Estimated by a model fitted to DFT

When the B_Hf-W_Hf pair in o-HfO2 (space group Pca21) is calculated with estimated HSE06, the binding energy evaluated at mid-gap is 1.02 eV.